Every entry in this file is a machine-learned estimate of what the listed functional would return, not a calculated or measured result. Some random noise has been added.

We report the surrogate HSE06 pairing energy (isolated neutral defects minus neutral pair, positive if bound) for one H atom in place of a host Ge atom next to an extra Pt atom between lattice sites in Ge (Fd-3m) as 2.9 eV.
The table lists the surrogate HSE06 interstitial binding energy (relative to the existing neutral cluster and a distant neutral interstitial, positive if bound) for one Ag atom in an interstitial position bound to the BiV cluster in Ge as 3.4 eV.
For Ge on a host lattice site sitting between the PdGa5 (relaxed from COD 1522867) film and the Si(110) surface (remark: an idealized interface), the surrogate r2SCAN energy of segregation (dopant at the optimal interface site minus dopant in the semiconductor) is -0.2 eV.
The short answer is that the surrogate r2SCAN relaxed work of separation (cost per unit area of detaching the film, with the impurity on the more favourable face) for a layer of Ag(001) on a substrate of TiSi2(111) (C49 structure) with 6.8e14 B atoms per square centimetre sandwiched between them (remark: not checked against measurements) is 1.28 J/m².
We consider B-ended VB2(0001) (aluminium diboride structure) covered first with an amount of N equivalent to 1/3 ML and then with Ba(110) (remark: not checked against measurements), for which the surrogate r2SCAN separation energy per unit area (after relaxation, impurity kept on the side that minimizes the energy) is 2.13 J/m².
If surrogate r2SCAN is used for PtCoO2(01-12) (delafossite structure) covered first with 9.3e14 atoms/cm² of Mn and then with Au(001) (remark: not checked against measurements), the resulting interfacial work of separation is 2.1 J/m².
The surrogate r2SCAN data give the bulk-to-interface transfer energy (dopant energy at the best interface site minus that in the semiconductor) for an interstitial Fe atom at the Zn (hcp)/Ge(001) interface (remark: an idealized interface) as -1.7 eV.
Within the surrogate r2SCAN+rVV10 approximation, the relaxed separation work for Nb(110) deposited over Ti at an areal density of 6.1 nm^-2 on Mo2C(111) (ζ-Fe2N structure) (remark: this method has passed no lab check, and failed one on pairs that react) takes the value about 4.6 J/m2.
The entry for an extra W atom between lattice sites in the first coordination shell of a single Ca atom replacing Ge in Ge records the surrogate HSE06 binding energy (cost of moving the two defects far apart, all species neutral) as 1.8 eV.
For reference, the surrogate HSE06 pairwise binding energy for substitutional Pd on the Zr site as a nearest neighbour of Ta on the Hf sublattice in HfZrO4 (Pc) (remark: all defects neutral) is about 4.2 eV.
Q: What is the surrogate HSE06 attachment energy (one extra neutral interstitial joining a neutral cluster, positive if bound) for the defect in Si (Fd-3m) made by adding Ti at an interstitial site to a vacancy with two Be on neighbouring lattice sites? A: 2.3 eV.
The value we adopt for the surrogate HSE06 neutral-pair binding energy of silicon containing interstitial Zn and the Ti_i defect as nearest neighbours is 0.9 eV.
The surrogate r2SCAN number for the interface segregation energy of the Sc interstitial at the NbB/Si(111) interface (remark: an idealized interface) is -2.3 eV.
For the work of separation (relaxed, with the impurity staying on whichever surface gives the lower energy) of the Ag(111)/Ti-ended 211 MAX-type Ti2SC(0001) interface with C at an areal density of 4.8 nm^-2 (remark: this method has passed no lab check, and failed one on pairs that react), surrogate r2SCAN+rVV10 yields 2.5 J/m².
Next is an interstitial Pd atom sitting between the Ta2Si film and the SiGe(001) surface (remark: an idealized interface), where surrogate r2SCAN puts the dopant segregation energy (positive if the dopant prefers the semiconductor interior to every interface site) at about -1.9 eV.
When one W atom in an interstitial position at the Si(001) face beneath a layer of Os (remark: an idealized interface) is treated with surrogate r2SCAN, the segregation energy (best interface site versus semiconductor bulk, negative values favour pile-up) is -2.3 eV.
Going by surrogate HSE06, the interstitial binding energy (relative to the existing neutral cluster and a distant neutral interstitial, positive if bound) for Pt at an interstitial site held at the vacancy-centred In3V cluster in germanium should be 2.19 eV.
